CaNaSCl (Ibam); ML-hybrid DFT (HSE06); estimated band gap 4.37 eV